Machine-learning estimates for possibly hypothetical materials.

With ML-r2SCAN+rVV10, we obtain for CsCd$_2$I$_4$ in P1, No. 1 an estimated band gap of 2.5 eV.